Values estimated by a neural network for possibly hypothetical materials.

amorphous Ge32.3Na7.1O45.4N15.1
functional: ML-r²SCAN
remark: a learned potential made the glass
zero-frequency dielectric constant: 8.6